IrRuEr$_{2}$ [P4/mmm]; ML-r²SCAN; plasma frequency: 6.07 eV
Fe$_{15}$Y$_{6}$Ca$_{4}$Si$_{3}$Ge$_{2}$ [R$\bar{3}$m]; ML-r²SCAN; plasma frequency: 1.57 eV
Y$_{4}$ZnAsIr [C2/m]; ML-r²SCAN; plasma frequency: 2.03 eV
Sn$_{4}$La$_{3}$Sr$_{3}$ [Amm2]; ML-r²SCAN; plasma frequency: 1.20 eV
Ag$_{2}$BaPGe [P4/nmm]; ML-r²SCAN; plasma frequency: 4.13 eV
La2Ta2Ge2N [I4/mmm]; ML-r²SCAN; plasma frequency: 2.97 eV
GaMn$_{8}$Fe$_{3}$ [P3m1]; ML-r²SCAN; plasma frequency: 1.51 eV
AuIrSr$_{4}$ [P4/mmm]; ML-r²SCAN; plasma frequency: 2.20 eV
Cu$_{4}$U$_{2}$As$_{5}$ [I4/mmm]; ML-r²SCAN; plasma frequency: 3.06 eV
NiLa$_{2}$S [Cmcm]; ML-r2SCAN+rVV10; plasma frequency: 2.99 eV
BiAu$_{4}$Mg$_{2}$La [R$\bar{3}$m]; ML-r²SCAN; plasma frequency: 4.19 eV
Au$_{2}$GeP$_{2}$ [I4$_{1}$md]; ML-r²SCAN; plasma frequency: 2.96 eV
FeSnZr$_{4}$ [C2/m]; ML-r²SCAN; plasma frequency: 2.55 eV
TiGaGeRh [Cmmm]; ML-r²SCAN; plasma frequency: 3.79 eV
Au$_{5}$AlYCa$_{4}$ [P4/mmm]; ML-r²SCAN; plasma frequency: 5.00 eV
CrAu4Li2 [Cm]; ML-r²SCAN; plasma frequency: 3.65 eV